Please note that all values here are machine-learned estimates of the indicated method's results, not actual calculations or measurements. Some random noise has been added.

This section concerns the 1NN complex of Co occupying one Si site with substitutional P on the Si site in Si (Fd-3m), whose binding energy (energy released when two neutral defects form a neutral pair) in ML-predicted HSE06 is 1.9 eV.
In ML-predicted HSE06, the trap binding energy (last interstitial only, all species neutral, positive if trapped) associated with silicon containing a single W interstitial attached to a vacancy with two Te on neighbouring lattice sites is 2.25 eV.
The ML-predicted HSE06 result for the pair binding strength (energy by which the neutral pair lies below its separate neutral constituents) of the nearest-neighbour pair of Ta substituting for Si and the Ni_i defect in SiGe (F-43m) is 1.1 eV.
What does ML-predicted HSE06 give for the stepwise interstitial binding energy of interstitial N trapped by a cluster of two In substituted next to a vacancy in Ge (remark: all defects neutral)? 3.72 eV.
With ML-predicted HSE06, the binding energy (neutral pair relative to its separate neutral parts, positive if bound) for a single Ag interstitial next to Cr occupying one Si site in Si is 3.4 eV.
The ML-predicted HSE06 result for the complex binding energy (sum of the two neutral formation energies minus that of the neutral pair) of Mo on a host lattice site immediately neighbouring Pd on a host lattice site in Ge is 1.05 eV.
For the Ag-on-Ge substitution and the Bi_Ge substitutional defect in adjacent positions in the SiGe, ordered as zinc blende (the real alloy is random) lattice (remark: all defects neutral), ML-predicted HSE06 gives the binding energy as 1.1 eV.
For a system consisting of one Ga atom in place of a host Si atom with Pd occupying one Si site as its nearest neighbour in SiGe, the ML-predicted HSE06 pair dissociation energy (energy needed to split the neutral pair into isolated neutral defects) is about 0.5 eV.
Property: defect-pair binding energy (all species neutral, positive for attraction); system: a complex of the Sb-on-Si substitution and Cu on the Si sublattice at nearest-neighbour separation in SiGe, ordered as zinc blende (the real alloy is random); ML-predicted HSE06 value: about 1.3 eV.
When the Se_Si substitutional defect and the Mn_i defect on neighbouring sites in SiGe, ordered as zinc blende (the real alloy is random) is treated with ML-predicted HSE06, the association energy (energy released on pairing, with all species neutral) is about 0.5 eV.
